1. Y2Ca2As (space group C2/c): ML-r2SCAN, quasi-harmonic to first order average linear CTE at 300 K (r2SCAN) 13.3 ppm/°C
2. CsSi2AgSn6O11 (space group I4/mmm), interstitial Cs, in the growth that favours it most: ML-r2SCAN with HSE06 band edges (remark: further charges may be stable) energy of defect formation with the Fermi level at the gap centre 3.14 eV
3. amorphous Se-Sb-Ta (29 at.% Sb and 13 at.% Ta, balance Se): ML-r2SCAN+rVV10 (remark: a learned potential made the glass) Young's modulus 24.1 GPa
4. amorphous GeTiON (30.4 at.% Ge, 7.1 at.% Ti, 37.5 at.% O and 25 at.% N): an ML model of a learned potential mass density (ρ) 4.00 g/cm3
5. SiWSe4 (space group Pbcn), (110) surface: ML-r2SCAN+rVV10 ionization energy 5.29 eV
6. TiMn7Ga2Os14O44 (space group C2/m): ML-r2SCAN formation energy per atom -1.49 eV per atom
7. K deposited on 4H-SiC (000-1): ML-r2SCAN interfacial energy per unit area (γ_int) 2.18 J/m2
8. tetragonal Nd₃Te₄ (space group #139): ML-r2SCAN, quasi-harmonic to first order average linear CTE at 300 K (r2SCAN) 10.4 ppm/°C
9. monoclinic Sr₃CeTh₂P₆ (space group #12): ML-r2SCAN high-frequency relative permittivity 12.0
10. triclinic Pb₂Mn₂GeO₉ (space group #2): ML-r2SCAN+U and HSE06 high-frequency relative permittivity 5.34
11. orthorhombic Y₃GeC(010) surface (space group #63): ML-RPBE H adsorption energy (RPBE) -0.81 eV
12. monoclinic GaAlSe₃(010) surface (space group #12): an ML model of the study of adsorption in HSE06+D4 (starting from r2SCAN's structures) ΔE_ads(CO) at the HSE06-D4 level -0.60 eV
13. monoclinic RbTlO(100) surface (space group #12), from the bulk band edges: ML-r2SCAN ionization energy 3.65 eV
14. cubic indium(III) phosphide (space group #216), neutral In vacancy, in the indium-rich limit: ML-r2SCAN+rVV10 formation energy E_f 4.62 eV
15. ZnCdSe (Zn fraction 0.6875)/Zn₀.₅₆₂₅Mg₀.₄₃₇₅Se₀.₇₅Te₀.₂₅ interface, pseudomorphic on GaAs(001): ML-HSE06 + SOC (remark: this method failed a lab check) band offset CBM(Zn₀.₅₆₂₅Mg₀.₄₃₇₅Se₀.₇₅Te₀.₂₅) − CBM(Zn₀.₆₈₇₅Cd₀.₃₁₂₅Se) 0.54 eV
16. amorphous Si60La25Sr15 oxide: ML-r2SCAN (remark: a learned potential made the glass) dielectric constant κ (static) 10.2
17. tetragonal LaPdCuSi₂ (space group #129): ML-HSE06 estimated E_g 0.00 eV
18. trigonal YSc₂N₃ (space group #164), Zr-for-Sc substitution: ML-HSE06 (remark: further charges may be stable) transition level ε(0/+1) measured from the VBM 0.88 eV
19. trigonal Ga₅La₂Mn₁₇ (space group #164): ML-r2SCAN shear modulus μ 48.6 GPa
20. La2Cu2S5 (space group Pbam): ML-r2SCAN (remark: without LO-TO splitting) maximum zone-center phonon frequency (no LO-TO splitting) 360 cm^-1
21. amorphous silicon zirconium lutetium oxide (Zr/(Si+Zr+Lu) = 0.24, Lu/(Si+Zr+Lu) = 0.22): ML-r2SCAN (remark: a learned potential made the glass) dielectric constant κ (static) 9.2
22. amorphous Sc67La17Ti16 oxide: ML-r2SCAN with HSE06's shift (remark: a learned potential made the glass; this method failed a lab check) estimated Tauc-plot optical bandgap 4.63 eV
23. hexagonal TiMoN₂ (space group #194), neutral N vacancy, in the nitrogen-rich limit: ML-r2SCAN formation energy E_f 0.60 eV
24. Y6IrO12 (space group R-3), Y and Ir on each other's sites, charge: 0: ML-r2SCAN E_f (close antisite pair) 2.54 eV
25. amorphous Ti-Si-O (cation ratio Ti:Si = 69:31): ML-r2SCAN+rVV10 (remark: a learned potential made the glass) Young's modulus 91 GPa
26. a-TmScO₃ deposited on SiGe: ML-r2SCAN with hybrid band edges (remark: a learned potential made the glass; this method failed a lab check; 4f levels left out) ΔE_c (TmScO₃ relative to SiGe) 2.20 eV
27. tetragonal MnCdO₂F₆ (space group #76): ML-HSE06 high-frequency relative permittivity 2.60
28. amorphous Ge oxynitride with 59% N: ML-r2SCAN+rVV10 (remark: a learned potential made the glass) Young's modulus 106 GPa
29. trigonal CaAsIrO₆ (space group #163): ML-HSE06 estimated E_g 1.26 eV
30. cubic Zn₂Si(110) surface (space group #225), from the bulk band edges: ML-r2SCAN ionization energy 4.60 eV
31. amorphous hafnium boron bismuth oxide (B/(Hf+B+Bi) = 0.33, Bi/(Hf+B+Bi) = 0.04): ML-r2SCAN+rVV10 (remark: a learned potential made the glass) formation energy E_f -3.29 eV per atom
32. LaSc3(BO3)4 (space group R32), (0001) surface: ML-r2SCAN+rVV10 γ_surf 1.35 J/m2